Machine-learning estimates for real and hypothetical materials (not simulated directly)

| formula | symmetry | theory | mass-specific isochoric heat capacity at 298 K [kJ/(kg K)] |
|---|---|---|---|
| Mn4Si3Ni2Se12 | Pnma | ML-DFT-r2SCAN | 0.356 |
| CaNi4O8 | R-3m | ML-r²SCAN+U | 0.568 |
| MgSO4 | Amm2 | ML-r²SCAN+rVV10 | 0.788 |
| Hf6C3N2 | C2/m | ML-DFT-r2SCAN | 0.189 |
| Nb3SbTe3 | P6_3/m | ML-DFT-r2SCAN | 0.213 |
| CoInScF6 | P-31c | ML-r²SCAN+U | 0.585 |
| AlInIr2S6 | C2/m | ML-DFT-r2SCAN | 0.306 |
| In7GaAs8 | F-43m | ML-r²SCAN+rVV10 | 0.257 |
| Sr3Te2Se | P-3m1 | ML-r²SCAN+rVV10 | 0.245 |
| CaMgBe4P4 | R32 | ML-r²SCAN+rVV10 | 0.892 |
| LiMo2O4 | P-1 | ML-r²SCAN+U | 0.502 |
| CuCrIrO6 | P4_2nm | ML-DFT-r2SCAN | 0.407 |
| ScBiS3 | P21/m | ML-r²SCAN+rVV10 | 0.328 |
| NbVO4 | C2/m | ML-r²SCAN+U | 0.536 |
| SrTlAuS4 | P4/nbm | ML-DFT-r2SCAN | 0.259 |
| Nd3WO6Cl3 | P6_3cm | ML-DFT-r2SCAN | 0.329 |